ML-r2SCAN+rVV10 gives C2/m Ti8Se3(001) on Fm-3m Cu(111), fit 4 (remark: this method failed a lab check) a W_sep of 2.81 J/m².
ML-DFT-HSE06 gives an As-on-O antisite defect in As2BaC2O2 (space group R3c) (remark: further charges may be stable) a (0/-) thermodynamic transition level above the valence band edge of 1.68 eV.
ML-DFT-r2SCAN gives the Al2Fe15Sm2(01-12) surface (space group R-3m) a nitrogen adsorption energy calculated with the r²SCAN functional of -1.87 eV.
ML-DFT-r2SCAN gives the ordered ZnSe0.875S0.125(331) surface (space group F-43m) a surface energy of 0.54 J/m².